Estimates for ideal, clean interfaces

Fd-3m MgCu2(111) on I41/a CaZnF4(101); surrogate r2SCAN+rVV10 (remark: this method failed a lab check: work of separation); work per unit area to separate the interface into two free surfaces 1.9 J m⁻²